Calculated results with some random noise added

ordered Hf0.5Zr0.5O2 (space group Pc, No. 7), v(Hf)-v(O) associate, chemically ordered alloy / approximate HSE06 (remark: the host may rearrange around v_Hf–v_O(+2); a lower state of v_Hf–v_O(+2) may be missing; v_Hf(0) can rearrange into a lower defect; the host may rearrange around v_Hf(0); v_Hf can rearrange into a lower defect) / association energy (positive means attraction) for (v(Hf)–v(O))^{2+} from v(Hf)^{0} + v(O)^{2+} 1.17 eV
α-Al2O3, C(O)-Zn(Al) associate / approximate HSE06 (remark: C_O–Zn_Al(-2) is lower with its parts further apart; C_O–Zn_Al(-3) has rearranged away from the named sites) / trap level E_t − E_v (2-/3-) 5.02 eV
alpha-quartz SiO2, Zr(Si)-F(i) associate / approximate HSE06 (remark: Zr_Si–F_i can rearrange into a lower defect; F_i can rearrange into a lower defect) / association energy (positive means attraction) for neutral pair from neutral constituents 1.1 eV
m-HfO2, Lu(Hf)-Lu(Hf) associate / approximate HSE06 (remark: the host may rearrange around Lu_Hf–Lu_Hf(0)) / association energy (positive means attraction) for (Lu(Hf)–Lu(Hf))^{0} from Lu(Hf)^{0} + Lu(Hf)^{0} 1.08 eV
GaAs, O(As)-Te(As) associate / approximate HSE06 / association energy (positive means attraction) for (O(As)–Te(As))^{2+} from O(As)^{+} + Te(As)^{+} -0.1 eV
4H-SiC, O(i)-O(i) associate / approximate HSE06 / trap level E_t − E_v (0/2-) 2 eV
GaN, S(N)-Sc(Ga) associate / approximate HSE06 / association energy (positive means attraction) for (S(N)–Sc(Ga))^{+} from S(N)^{+} + Sc(Ga)^{0} -0.17 eV
InGaZnO4 (space group P2/m, No. 10), v(O) center, chemically ordered alloy / approximate HSE06 / trap level E_t − E_v (2+/0) 2.02 eV
cubic Y2O3 (space group Ia-3), Ca on Y's site next to a vacancy of Y / approximate HSE06 (remark: the host may rearrange around Ca_Y–v_Y(-1)) / trap level E_t − E_v (-/3-) 2.52 eV
wurtzite ZnO (space group P63mc), Cu on Zn's site next to interstitial Li / approximate HSE06 / association energy (positive means attraction) for (Cu(Zn)–Li(i))^{+} from Cu(Zn)^{0} + Li(i)^{+} 0.25 eV
m-ZrO2, Nb(Zr)-Sc(Zr) associate / approximate HSE06 / trap level E_t − E_v (-/2-) 4.93 eV
beta-Si3N4 (space group P63/m, No. 176), Si(N)-H(i) associate / approximate HSE06 / association energy (positive means attraction) for (Si(N)–H(i))^{0} from Si(N)^{-} + H(i)^{+} 2.23 eV
tetragonal SnO, La hopping between interstitial positions, q=+3 / approximate r2SCAN (remark: In r2SCAN a form with the displaced host atom further from the guest, or the host further rearranged, lies up to 0.3 eV below the lowest compact form) / E_m in the (0 0 1) plane 1.66 eV
rutile SnO2, F(O)-Sb(Sn) associate / approximate HSE06 / association energy (positive means attraction) for (F(O)–Sb(Sn))^{2+} from F(O)^{+} + Sb(Sn)^{+} -0.36 eV
InP, Se(P)-v(In) associate / approximate HSE06 (remark: Se_P–v_In(+1) can rearrange into a lower defect; Se_P–v_In can rearrange into a lower defect; v_In(0) can rearrange into a lower defect; the host may rearrange around v_In(0); v_In can rearrange into a lower defect) / association energy (positive means attraction) for (Se(P)–v(In))^{+} from Se(P)^{+} + v(In)^{0} 0.37 eV
cubic ZnS, Na(Zn)-H(i) associate / approximate HSE06 / association energy (positive means attraction) for neutral pair from neutral constituents 3.78 eV
BAs (space group F-43m), Mo migration by the interstitial mechanism, zinc-blende, charge 0 / approximate HSE06 (remark: In r2SCAN the search met a form with two or more host atoms on other elements' sites, 2.7 eV under the path's top) / barrier to long-range migration in three dimensions 3.42 eV
diamond cubic Si (space group Fd-3m), N on Si's site next to S on Si's site / approximate HSE06 / association energy (positive means attraction) for n-type limit, E_F = E_c 2.34 eV
bixbyite In2O3, diffusion of In-site Be via In vacancies, q=-4 / approximate r2SCAN (remark: The guest and the vacancy have formal charges of one sign, so they may repel, and be kept together only by the definition) / barrier to long-range migration in three dimensions 1.7 eV
tetragonal SrTiO3, Ta hopping between interstitial positions, q=+5 / approximate r2SCAN / barrier to long-range migration in three dimensions 3.86 eV
cubic diamond (C), Ge(C)-Ge(C) associate / approximate HSE06 / association energy (positive means attraction) for neutral pair from neutral constituents -2.43 eV
wurtzite BeO, Ti hopping between interstitial positions, q=+2, unpaired electrons: 2 / approximate HSE06 / E_m in the (0 0 1) plane 1.05 eV
beta-Ga2O3, N(O)-Li(i) associate / approximate HSE06 / association energy (positive means attraction) for n-type limit, E_F = E_c 0.51 eV
wurtzite AlN (space group P63mc), Si on Al's site next to interstitial N / approximate HSE06 / association energy (positive means attraction) for (Si(Al)–N(i))^{0} from Si(Al)^{+} + N(i)^{-} 0.94 eV
GaP, diffusion of Ga-site Ge via Ga vacancies, q=-2 / approximate r2SCAN / barrier to long-range migration in three dimensions 2.62 eV
A-type La2O3, N(O)-Sr(La) associate / approximate HSE06 (remark: the host may rearrange around N_O–Sr_La(+4); N_O–Sr_La(+4) may not be converged; the host may rearrange around N_O(+5); N_O(+5) may not be converged) / association energy (positive means attraction) for (N(O)–Sr(La))^{4+} from N(O)^{5+} + Sr(La)^{-} 1.01 eV